Estimates, from a fitted model

ML-estimated energy gap [electron volts]
Gd₃Mg₀.₅Si₀.₇Ge₀.₃S₇ is 2.8
Sr2Ca2In2MoO10 is 3.1
NaLiHg₀.₄Zn₀.₆S₂ is 2.7
KAgSnSe₁.₅S₁.₅ is 1.9
CsAg₃O₉F₂ is 1.8
W₃SO₉ is 2.5
K₃Al₃P₄ is 2.0
V₂Tl₄Se₁₁ (P-1) is 1.1
Sr2Te2.7Ge0.3 is 1.4
Tl₂NbCuSe₄ is 1.6
CuGa₀.₆₈In₀.₃₂S₂ is 2.0
Ni₀.₉Fe₀.₁O is 3.7
AgZnGaTe₁.₈O₁.₂ is 1.3
Na₀.₉₂K₀.₀₈RhO₂ is 1.8
Hf₀.₉₉Fe₀.₀₁S₂ is 2.0
BiEuAgSe3 is 0.9